## Ca3La2Nb3Tl2 (#62)
ML-r2SCAN meta-GGA results
modulus of rigidity: 23 GPa

## Ga2SbAs (I-42d), O on As's site, in the growth that favours it most
ML-r2SCAN+rVV10 with HSE06 band edges results
remark: further charges may be stable
energy of defect formation with the Fermi level at the gap centre: 2.4 eV